Surrogate-model predictions

Compound, Space group, System, Method, Remark, Result
HfZrO4, Pc, "Sb on Zr's site next to Y on Zr's site, an ordered alloy", ML-estimated HSE06 hybrid DFT, -, association energy for Fermi level at the conduction band minimum (positive = bound) -0.19 eV
gallium(III) nitride, -, F–Y defect pair (F(N)–Y(Ga)), estimated HSE06 hybrid DFT, -, association energy for (F(N)–Y(Ga))× from F(N)× + Y(Ga)× (positive = bound) 0.8 eV
α-quartz SiO2, P3221, B on Si's site next to K on Si's site, ML-HSE06 hybrid DFT, -, association energy for (B(Si)–K(Si))× from B(Si)× + K(Si)× (positive = bound) 2.71 eV
4H-SiC, P63mc, Pt on Si's site next to S on C's site, estimated HSE06 hybrid DFT, -, association energy for neutral pair from neutral constituents (positive = bound) 4.25 eV
α-aluminium oxide, No. 167, Be–Ca defect pair (Be(Al)–Ca(Al)), ML-predicted HSE06 hybrid DFT, -, association energy for (Be(Al)–Ca(Al))× from Be(Al)× + Ca(Al)× (positive = bound) 1.14 eV
beta-Ga2O3, C2/m, S on O's site next to interstitial C, ML-estimated HSE06 hybrid DFT, -, association energy for Fermi level at the host's own trapped hole's level (positive = bound) -1.77 eV
cubic Y2O3, Ia-3, In on Y's site next to interstitial Mn, ML-HSE06 hybrid DFT, shallow levels aren't counted, (4+/3+) transition level above the valence band 0.82 eV
ZrO2, P42/nmc, "As migration by the interstitial mechanism, tetragonal, charge -1", surrogate r2SCAN meta-GGA, -, migration barrier 0.92 eV
IGZO, No. 10, "Ti–Zr defect pair (Ti(Zn)–Zr(Zn)), an ordered alloy", ML-estimated HSE06 hybrid DFT, -, association energy for Fermi level in the middle of the gap (positive = bound) -0.99 eV
rutile germanium oxide, No. 136, "interstitial Pt diffusion, 2+ charge state", ML-predicted r2SCAN meta-GGA, -, migration barrier 1.22 eV
diamond cubic Si, Fd-3m, I on Si's site next to interstitial Na, surrogate HSE06 hybrid DFT, -, association energy for Fermi level in the middle of the gap (positive = bound) -0.02 eV
polar orthorhombic hafnium dioxide, No. 29, I–Y defect pair (I(O)–Y(Hf)), estimated HSE06 hybrid DFT, -, association energy for (I(O)–Y(Hf))′′ from I(O)′ + Y(Hf)′ (positive = bound) 0.24 eV
rutile TiO2, P42/mnm, Zr on Ti's site next to interstitial Be, estimated HSE06 hybrid DFT, -, association energy for neutral pair from neutral constituents (positive = bound) -0.08 eV
aluminum arsenide, -, Mg–Nb defect pair (Mg(Al)–Nb(Al)), ML-HSE06 hybrid DFT, -, association energy for neutral pair from neutral constituents (positive = bound) 1.56 eV
bixbyite In2O3, Ia-3, Be on In's site next to Lu on In's site, surrogate HSE06 hybrid DFT, shallow levels aren't counted, (0/1-) acceptor level below the conduction band 1.36 eV
boron nitride, No. 216, C–Ca defect pair (C(N)–Ca(B)), ML-estimated HSE06 hybrid DFT, -, association energy for neutral pair from neutral constituents (positive = bound) 1.48 eV